Surrogate-model predictions

formula & symmetry & system & functional & remark & result \\
\hline
InGaZnO4 & P2/m & Mn_Ga-Sn_In complex, an ordered alloy & ML-HSE06 & shallow levels aren't counted & ε(+3/+2) above the valence band maximum 0.11 eV \\
wurtzite BeO & - & complex of the Ga-on-Be substitution and the C-on-O substitution at nearest-neighbour separation & estimated HSE06 & shallow levels aren't counted & E(+3/+2) − E_VBM 1.86 eV \\
4H-SiC & P63mc & Re on C's site next to vanadium (V, which isn't a vacancy) on Si's site & ML-HSE06 & shallow levels aren't counted & transition level above valence band (+3/+2) 0.36 eV \\
rutile TiO2 & - & 1NN complex of Ni at an interstitial site with Sb substituting for Ti & estimated HSE06 & shallow levels aren't counted & transition level for +3/+2 relative to the VBM 1.74 eV \\
θ-Al2O3 & - & N interstitial and interstitial Be side by side & surrogate HSE06 & shallow levels aren't counted & +1/-1 level relative to the VBM 5.73 eV \\
monoclinic HfO2 & - & nearest-neighbour configuration of an extra Li atom between lattice sites and substitutional As on the O site & surrogate HSE06 & shallow levels aren't counted & +2/0 ionization level above the VBM 2.22 eV \\
cubic BN & - & single Na interstitial directly beside Ga at a site normally held by B & ML-HSE06 & shallow levels aren't counted & ε(0/-1) referenced to the valence band edge 5.43 eV \\
cubic diamond (C) & - & Sn_C-Sr_C pair & ML-estimated HSE06 & shallow levels aren't counted & transition level above valence band (0/-1) 4.41 eV \\
zinc-blende AlAs & - & H_i defect with Ca on the Al sublattice as its nearest neighbour & estimated HSE06 & shallow levels aren't counted & thermodynamic charge transition level (0/-2) from the valence band 1.65 eV \\
wurtzite GaN & P63mc & interstitial Co next to interstitial Ni & ML-HSE06 & shallow levels aren't counted & ε(+3/+2) − E_V 0.85 eV \\
alpha-quartz SiO2 & P3221 & Y on Si's site next to interstitial vanadium (V, which isn't a vacancy) & ML-predicted hybrid DFT (HSE06) & shallow levels aren't counted & acceptor ionization energy (-1/0) 6.53 eV \\
wurtzite ZnO & P63mc & one Re atom in place of a host Zn atom in the first coordination shell of the Na_Zn substitutional defect & estimated HSE06 & shallow levels aren't counted & ε(+2/+1) above the valence band maximum 1.57 eV \\